Rough figures, taken from calculations and perturbed at random

A complex of Si at a Hf site and a Hf vacancy in polar orthorhombic HfO2 was studied in approximate HSE06 (remark: the host may rearrange around Si_Hf–v_Hf(0); the host may rearrange around Si_Hf–v_Hf(-2)), where its transition level above valence band (0/-2) equals 1.54 eV.